Estimated by a model fitted to DFT

Compound; Case; Theory; Remark; Result
zinc-blende GaP; Ca on Ga's site next to Mg on Ga's site; ML-estimated HSE06; -; binding energy of the neutral pair 0.1 eV
hexagonal GaN; nearest-neighbour configuration of Mn on the Ga sublattice and interstitial Cr; ML-estimated HSE06; shallow levels aren't counted; +1/0 thermodynamic level (from VBM) 2.08 eV